# Surrogate-model predictions (not calculations)

At the ML-r²SCAN+rVV10 level, Nb(110) on VC(001) (rock salt structure) (remark: this method failed a lab check) shows a work of separation of 4.0 J/m².
According to ML-r²SCAN+rVV10, 1L-BiOCl in contact with Re(0001) has a unrelaxed work of separation of 0.5 J/m².